Calculated results with some random noise added

approximate HSE06 run on polar orthorhombic HfO2, C_O-Ta_Hf complex (remark: some electrons of C_O–Ta_Hf(-5) may be the host's own; C_O–Ta_Hf(-5) may not be converged) finished: position of the -3/-5 level above the VBM = 5.58 eV
approximate HSE06 run on alpha-Al2O3 [R-3c], Ga on Al's site next to Si on Al's site (remark: some electrons of Ga_Al–Si_Al(-3) may be the host's own) finished: transition level above valence band (-1/-3) = 7.32 eV
approximate HSE06 run on 3C-SiC [F-43m], C on Si's site next to N on C's site finished: thermodynamic +1/0 level above the valence band = 1.61 eV
approximate HSE06 run on α-quartz SiO2, F at an interstitial site with Al occupying one Si site as its nearest neighbour (remark: Al_Si–F_i(0) can rearrange into a lower defect; Al_Si–F_i can rearrange into a lower defect) finished: (+1/0) level measured from the valence band maximum = 0.25 eV
approximate HSE06 run on rutile GeO2, V_O-H_i complex (remark: the atom fills the vacancy) finished: (+3/+1) level measured from the valence band maximum = 1.72 eV
approximate HSE06 run on Hf0.5Zr0.5O2 in hafnia's polar orthorhombic form, with Hf and Zr in alternate (001) planes, nearest-neighbour pair of Ti at a site normally held by Hf and substitutional Sr on the Hf site (remark: the host may rearrange around Sr_Hf–Ti_Hf(0)) finished: (0/-2) level measured from the valence band maximum = 1.05 eV